ML estimates for real and hypothetical materials (not first-principles results).

We ran ML-DFT (r2SCAN) on a dilute Hf solute in Cu (space group Fm-3m) and found that its solution enthalpy referenced to the pure solute element is 0.60 eV.